Values estimated by a neural network for materials that may not exist (not calculations):

LiVF5 (C2/c)
functional: ML-r2SCAN+U
average electron effective mass: 10 m₀

AgTe2 (Pa-3), (100) surface plane
functional: ML-DFT (LDA)
work function: 5.0 eV

La2MgIr4P3 (P-4m2)
functional: ML-DFT-r2SCAN
Drude plasma energy ħΩ_p: 3.0 eV

Ca3Cu2Ni(VS4)4 (P21)
functional: ML-r2SCAN+U
estimated Eg: 0.4 eV

Cu(100) [Fm-3m] covered by Te(10-10) [P3121]
functional: ML-r2SCAN+rVV10
remark: this method failed a lab check
interface separation energy: 1.5 J/m²

Be4AlPS4 (R3m), (11-20) surface plane
functional: ML-DFT-r2SCAN
ionization potential: 6.1 eV

Lu2ZnO4 (Pnma)
functional: ML-DFT-r2SCAN
isotropic average of the lattice thermal conductivity tensor at 300 K without isotopic disorder (phonon Boltzmann equation, r2SCAN meta-GGA): 6 W m⁻¹ K⁻¹

amorphous 71SiO2·22.6Al2O3·6.5Y2O3
functional: ML-DFT-HSE06
remark: a learned potential made the glass
estimated gap with tail states: 5.8 eV

Y3ZnAg5Pt3 (P-3m1)
functional: ML-DFT-r2SCAN
Drude plasma energy ħΩ_p: 4.2 eV

SrZn2P2(10-11) [P-3m1]/GeS(001) [Pnma] heterojunction
functional: ML-r2SCAN+rVV10 with HSE06 band edges
valence-band edge of SrZn2P2 above that of GeS: 0.6 eV

K3Fe2F9 (P63/mmc)
functional: ML-r2SCAN+U
remark: without LO-TO splitting
ω_max(Γ): 600 cm^-1

Al(BF4)F (C2/c)
functional: ML-r2SCAN+U
average electron effective mass: 1.0 m₀

Sr2VN3 (Cmc21), vanadium vacancy (Vac_V)
functional: ML-DFT-HSE06
remark: further charges may be stable
(0/+1) charge transition level above the VBM: 1.8 eV

Tl2Ga2SiW4O18 (C2/m)
functional: ML-DFT-r2SCAN
hole mass: 4 m₀

Ir2CoGa (Fm-3m)
functional: ML-r2SCAN, from the Fermi surface
average plasma frequency ωp: 4.8 eV

α-BaSn(PO4)2, carbon-for-oxygen substitution (CO), at the defect's most favorable μ limit
functional: ML-r2SCAN with HSE06 band edges
remark: further charges may be stable
defect formation energy at mid-gap: 4.7 eV

amorphous Hf0.8Y0.2O1.16N0.5 on monolayer WS2
functional: ML-r2SCAN with hybrid band edges
remark: a learned potential made the glass; this method failed a lab check
conduction-band edge of Hf0.8Y0.2O1.16N0.5 above that of WS2: 2.0 eV

Ba14Sr7GaRuO46 (C2/m), (100) surface plane
functional: ML-r2SCAN+rVV10
surface energy γ: 0.6 J/m²

ScIn2AgTe4 (P4/mmm)
functional: ML-r2SCAN+rVV10
bulk modulus K: 55 GPa

C3H10SrCl2N2O4 (P-1)
functional: ML-r2SCAN+rVV10
estimated Eg: 5.4 eV

RbLaS4 (P4/nbm), (110) surface plane
functional: ML-r2SCAN+rVV10
surface energy γ: 0.6 J/m²

Zn0.875Mg0.125S0.0625Te0.9375/In0.25Ga0.75As0.375Sb0.625 on In0.1875Ga0.8125Sb(110)
functional: ML-HSE06 + SOC
remark: this method failed a lab check
valence-band edge of Zn0.875Mg0.125S0.0625Te0.9375 above that of In0.25Ga0.75As0.375Sb0.625: -0.7 eV

amorphous 84.4SiO2·10.4La2O3·5.2Sc2O3
functional: ML-DFT-r2SCAN
remark: a learned potential made the glass
formation energy per atom: -3.1 eV per atom

amorphous Si42Sb22S36
functional: ML-r2SCAN with HSE06's shift
remark: a learned potential made the glass; this method failed a lab check
estimated optical band gap (Tauc): 1.2 eV

CsNaCdSnS4 (I-4)
functional: ML-r2SCAN+rVV10
estimated Eg: 2.5 eV

amorphous As38Sb23Se39
functional: ML-r2SCAN+rVV10
remark: a learned potential made the glass
formation energy per atom: 0.0 eV per atom

Y2TiS5 (Pnma), at 300 K
functional: ML-r2SCAN+rVV10
isotope-pure lattice thermal conductivity (LTC): 4 W m⁻¹ K⁻¹

MgSi2O5 (Pbcn), temperature: 300
functional: ML-DFT-r2SCAN
isotropic average of the lattice thermal conductivity tensor at 300 K without isotopic disorder (phonon Boltzmann equation, r2SCAN meta-GGA): 6 W m⁻¹ K⁻¹

RbHg2AlTe4 (C2/m), (10-1) surface plane, from the bulk band edges
functional: ML-DFT-HSE06
ionization potential: 5.2 eV

GaAsSb (Sb content 81.25%)/Zn0.6875Mg0.3125S0.5Te0.5 heterostructure grown on InP0.8125Sb0.1875(001)
functional: ML-HSE06 + SOC
remark: this method failed a lab check
conduction-band edge of Zn0.6875Mg0.3125S0.5Te0.5 above that of GaAs0.1875Sb0.8125: 0.4 eV

amorphous Ti66Si27Zr7 oxide
functional: ML-r2SCAN+rVV10
remark: a learned potential made the glass
mass density: 3.5 g/cm^3

Ca16Al24O48Se3Br (F-43m)
functional: ML-DFT-r2SCAN
estimated Eg: 0.0 eV